Machine-learning estimates, not calculations

| Formula | Symmetry | Case | Theory | Remark | Result |
|---|---|---|---|---|---|
| beta-gallium(III) oxide | - | hydrogen-sodium pair (H_i–Na_Ga) | estimated hybrid DFT (HSE06) | shallow levels aren't counted | transition level above valence band (+1/0) 0.84 eV |
| α-aluminum oxide | R-3c | magnesium-arsenic pair (Mg_Al–As_O) | ML-predicted hybrid DFT (HSE06) | - | binding energy (positive if they attract) (As_O(+1) + Mg_Al(-1) → As_O–Mg_Al(0)) 0.68 eV |
| CuAu-I ordered InGaAs2 | P-4m2 | Ti on In's site next to interstitial Co, an ordered alloy | estimated hybrid DFT (HSE06) | - | binding energy (positive if they attract) (Ti_In(+1) + Co_i(+1) → Ti_In–Co_i(+2)) -0.27 eV |
| HfZrO4 | Pc | As on Zr's site next to interstitial H, an ordered alloy | ML-predicted hybrid DFT (HSE06) | - | binding energy (positive if they attract) (As_Zr(0) + H_i(-1) → As_Zr–H_i(-1)) 1.19 eV |
| cubic Sc2O3 | Ia-3 | N on O's site next to interstitial Cu | ML-estimated hybrid DFT (HSE06) | - | binding energy (positive if they attract) (Fermi level at the conduction band's bottom) 0.21 eV |
| 3C-silicon carbide | F-43m | lithium-aluminum pair (Li_C–Al_Si) | ML-hybrid DFT (HSE06) | - | binding energy (positive if they attract) (Al_Si(0) + Li_C(+2) → Al_Si–Li_C(+2)) 1.83 eV |
| C | Fd-3m | Re migration by the interstitial mechanism, diamond-cubic, charge 0 | surrogate DFT (r2SCAN) | - | migration barrier 2.86 eV |
| anatase titania | - | zirconium-zirconium pair (Zr_Ti–Zr_Ti) | ML-hybrid DFT (HSE06) | - | binding energy (positive if they attract) (Zr_Ti(0) + Zr_Ti(0) → Zr_Ti–Zr_Ti(0)) -0.06 eV |
| zinc-blende SiGe | - | pair made of vanadium at an interstitial site and a vacant germanium site, ordered alloy phase | estimated hybrid DFT (HSE06) | shallow levels aren't counted | transition level below conduction band (+1/0) 0.95 eV |
| hexagonal lanthana | P-3m1 | oxygen-carbon pair (O_i–C_i) | ML-predicted hybrid DFT (HSE06) | shallow levels aren't counted | transition level above valence band (0/-2) 3.41 eV |
| tetragonal stannous oxide | - | Ge_i migration, q=0 | estimated DFT (r2SCAN) | - | migration barrier 0.74 eV |
| monoclinic hafnia | - | iron-copper pair (Fe_i–Cu_i) | surrogate hybrid DFT (HSE06) | - | binding energy (positive if they attract) (Cu_i(+2) + Fe_i(+3) → Cu_i–Fe_i(+5)) -0.98 eV |